{"compound": "CaCuMg14O16", "space_group": "Cmcm", "method": "ML-hybrid DFT (HSE06)", "static permittivity": 12.0}
{"compound": "FePtInO5", "space_group": "P-1", "method": "ML-r²SCAN+U", "bulk modulus [GPa]": 175}
{"compound": "Ac7AmGa8O24", "space_group": "Pm-3m", "method": "ML-DFT (r2SCAN)", "hole mass [m_e]": 10.0}
{"compound": "Y2RbKO4(201) surface", "space_group": "Pc", "method": "ML-r²SCAN+rVV10", "ionization potential [eV]": 3.46}
{"compound": "H2CdBS3Br(010) surface", "space_group": "Pmn21", "method": "ML-DFT (r2SCAN)", "ionization potential [eV]": 6.58}
{"compound": "Mg2Ti2Ga5Ge2", "space_group": "Cmmm", "method": "ML-DFT (r2SCAN)", "predicted band gap [eV]": 0.00}
{"compound": "Lu5Si3 contact to ZnO (10-10)", "method": "ML-DFT (r2SCAN)", "interface energy [J/m²]": -4.58}
{"compound": "a-SiO2/a-HfO2 (oxide layer: 75% Po + 25% Sc)", "method": "ML-DFT (r2SCAN)", "remark": "a learned potential made the glass; this method failed a lab check; the HfO2 is largely crystalline", "threshold shift [V]": -0.777}
{"compound": "melt-quenched amorphous Ni60Co25Hf15", "method": "ML-DFT (r2SCAN)", "remark": "a learned potential made the glass; the modulus is about 15% above a fully relaxed glass's", "Young's modulus [GPa]": 135}
{"compound": "Cu2Zr18MgGeTe8", "space_group": "P-6m2", "method": "ML-r²SCAN+rVV10", "remark": "without LO-TO splitting", "top optical phonon [cm⁻¹]": 275}
{"compound": "GaSc4Zr", "space_group": "F-43m", "method": "ML-DFT (r2SCAN)", "bulk modulus [GPa]": 69}
{"compound": "BeSiN2 (010)/Sr2Ta2O7 (010) heterojunction, coincidence cell 2", "method": "ML-r²SCAN+rVV10 with HSE06 band edges", "valence offset (film less substrate) [eV]": 1.87}
{"compound": "Y7Sc4GaN12", "space_group": "Cm", "method": "ML-r²SCANh", "predicted band gap [eV]": 1.35}
{"compound": "bilayer of CrAgP2Se6", "method": "ML-r²SCAN+rVV10", "remark": "this method failed a lab check", "work of separation [J/m²]": 0.262}
{"compound": "YSiAl4", "space_group": "Pmma", "method": "ML-DFT (r2SCAN)", "shear modulus [GPa]": 42.2}
{"compound": "Sn4Ti2Ca", "space_group": "I4/mmm", "method": "ML-DFT (r2SCAN)", "bulk modulus [GPa]": 71}